Estimated by a model fitted to DFT

the Pd4S(100)/ZrSi(001) interface was studied in estimated r²SCAN+rVV10, where its work of separation equals 4.3 J/m².

the RbCl(100)/CoF2(100) interface was studied in estimated r²SCAN+rVV10, where its work of separation equals 0.4 J/m².

the NbIr3(100)/SrS2(112) interface was studied in estimated r²SCAN+rVV10 (remark: this method failed a lab check: work of separation), where its work of separation equals 2.6 J/m².

the GaAs(110)/TiCoSb(100) interface was studied in estimated r²SCAN+rVV10, where its work of separation equals 1.4 J/m².

Within estimated r²SCAN+rVV10, the CoB(001)/LuMg(100) interface is found to have a work of separation of 4.1 J/m².

the MoSi2(110)/Pr(0001) interface was studied in estimated r²SCAN+rVV10, where its work of separation equals 3 J/m².

Within estimated r²SCAN+rVV10, Pm-3m TiRu(100) on R3c Ag3AsS3(11-20) (remark: this method failed a lab check: work of separation) is found to have a work of separation of 3 J/m².

the LaNi2(110)/HoHg(110) interface was studied in estimated r²SCAN+rVV10, where its work of separation equals 2.6 J/m².